Surrogate-model predictions

estimated HSE06 predicts that Re on C's site next to Te on C's site in 4H-SiC in P63mc (remark: shallow levels aren't counted) has an ε(+/0) − E<sub>v</sub> of 2.51 eV.
ML-predicted HSE06 predicts that the complex formed by a tin atom occupying a molybdenum lattice site and a magnesium atom occupying a molybdenum lattice site (SnMo–MgMo) in molybdenite (MoS<sub>2</sub>) in #194 has a complex binding energy (energy cost of separating the pair) for E<sub>F</sub> at the VBM of 0.63 eV.
ML-estimated HSE06 gives the complex formed by interstitial potassium and a zirconium atom occupying a calcium lattice site (K<sub>i</sub>–Zr<sub>Ca</sub>) in CaF<sub>2</sub> in #225 (remark: shallow levels aren't counted) an ε(2-/3-) − E<sub>v</sub> of 9.44 eV.
ML-HSE06 predicts that the complex formed by a nitrogen atom occupying an oxygen lattice site and a carbon atom occupying a hafnium lattice site (NO–CHf) in zircon-type HfSiO<sub>4</sub> has a complex binding energy (energy cost of separating the pair) for C<sub>Hf</sub>′′ + N<sub>O</sub>′ ⇌ (C<sub>Hf</sub>-N<sub>O</sub>)′′′ of 0.66 eV.
estimated r2SCAN gives diffusion of interstitial iodine in bixbyite In<sub>2</sub>O<sub>3</sub> (triply positive) a migration barrier of 1.53 eV.
ML-estimated HSE06 predicts that diffusion of interstitial tungsten in monoclinic HfO<sub>2</sub> (net charge +6) has a migration barrier of 2.39 eV.
surrogate HSE06 predicts that a vacancy of Ga next to interstitial N in wurtzite GaN in P63mc has a complex binding energy (energy cost of separating the pair) for neutral defects of 4.8 eV.
estimated HSE06 gives the complex formed by interstitial iron and an yttrium atom occupying a silicon lattice site (Fe<sub>i</sub>–Y<sub>Si</sub>) in α-quartz SiO<sub>2</sub> (remark: shallow levels aren't counted) an ε(2+/+) − E<sub>v</sub> of 0.24 eV.
ML-HSE06 predicts that Ge on Si's site next to Sb on Si's site in beta-Si3N4 in P63/m has a complex binding energy (energy cost of separating the pair) for Ge<sub>Si</sub><sup>×</sup> + Sb<sub>Si</sub><sup>•</sup> ⇌ (Ge<sub>Si</sub>-Sb<sub>Si</sub>)<sup>•</sup> of -0.04 eV.
estimated HSE06 gives the complex formed by a manganese atom occupying a hafnium lattice site and a beryllium atom occupying a hafnium lattice site (MnHf–BeHf) in ordered Hf<sub>0.5</sub>Zr<sub>0.5</sub>O<sub>2</sub> in #7 (ordered alloy phase) (remark: shallow levels aren't counted) an ε(2+/+) − E<sub>v</sub> of 0.66 eV.
estimated HSE06 predicts that the complex formed by interstitial nickel and interstitial nitrogen (Ni<sub>i</sub>–N<sub>i</sub>) in Si-I has a complex binding energy (energy cost of separating the pair) for E<sub>F</sub> at the VBM of 0.76 eV.
ML-predicted HSE06 gives the complex formed by a vacancy on the gallium sublattice and a molybdenum atom occupying an indium lattice site (VGa–MoIn) in CuAu-type In<sub>0.5</sub>Ga<sub>0.5</sub>As (ordered alloy phase) (remark: shallow levels aren't counted) an ε(-/2-) − E<sub>v</sub> of 0.35 eV.